Calculated results with some random noise added

When La incorporated on the Hf sublattice next to S incorporated on the O sublattice in m-hafnia is calculated with approximate hybrid DFT (HSE06) (remark: a level of La_Hf–S_O may be missing), the binding energy (positive if they attract) (La_Hf(-1) + S_O(+2) → La_Hf–S_O(+1)) is 0.79 eV.